Estimated by a model fitted to DFT

hexagonal ZrB2(0001)/tetragonal FePt(001) interface / estimated r2SCAN+rVV10 / work of separation 5.65 J/m²
hexagonal Tm(0001)/rhombohedral RbHoS2(0001) interface / estimated r2SCAN+rVV10 (remark: this method failed a lab check: work of separation) / work of separation 0.3 J/m²
P63/mmc La(0001) on P63/mmc Cd(0001) / estimated r2SCAN+rVV10 / work of separation 1.74 J/m²
interface between CuZn(110) and Re-ended rhenium diboride-type ReB2(0001) / estimated r2SCAN+rVV10 (remark: this method has passed no lab check, and failed one on pairs that react) / work of separation 3.95 J/m²
cubic Cu3TaSe4(110)/orthorhombic RuGa2(111) interface / estimated r2SCAN+rVV10 / work of separation 1.14 J/m²
cubic TiC(100)/cubic SrTe(100) interface / estimated r2SCAN+rVV10 (remark: this method failed a lab check: work of separation) / work of separation 0.48 J/m²
Im-3m Li(111) on P63/mmc Tc(0001) / estimated r2SCAN+rVV10 / work of separation 2.2 J/m²
hexagonal SrAg5(11-21)/C15 PrMg2(111) interface / estimated r2SCAN+rVV10 / work of separation 1.79 J/m²
orthorhombic Ru4Si3(001)/pyrite CoS2(100) interface / estimated r2SCAN+rVV10 / work of separation 2.3 J/m²
Pm-3m YZn(110) on I41/a CaZnF4(001) / estimated r2SCAN+rVV10 (remark: this method failed a lab check: work of separation) / work of separation 1.83 J/m²
rutile RuO2(110)/tetragonal AuI(001) interface / estimated r2SCAN+rVV10 (remark: this method failed a lab check: work of separation) / work of separation 0.39 J/m²
orthorhombic TiSi(001)/B2 HoRh(110) interface / estimated r2SCAN+rVV10 / work of separation 2.91 J/m²